IrCr3Pd2Se8 (P4_332) / ML-r2SCAN / E_form: -0.58 eV per atom
amorphous Ga41S26In33 / ML-r²SCAN+rVV10 (remark: a learned potential made the glass) / tensile modulus: 54 GPa